Surrogate-model predictions

{"compound": "Hf(0001)/GdGaO3(001)", "method": "ML-r2SCAN+rVV10", "remark": "this method failed a lab check: work of separation", "interfacial work of separation [J m⁻²]": 3.47}
{"compound": "BaSnO3(100)/Rb2Se(111)", "method": "ML-r2SCAN+rVV10", "interfacial work of separation [J m⁻²]": 0.57}
{"compound": "NdZn(110)/InNbO4(110)", "method": "ML-r2SCAN+rVV10", "remark": "this method failed a lab check: work of separation", "interfacial work of separation [J m⁻²]": 2.39}
{"compound": "TiSe(10-10)/Y2Ge2O7(001)", "method": "ML-r2SCAN+rVV10", "remark": "this method failed a lab check: work of separation", "interfacial work of separation [J m⁻²]": 1.13}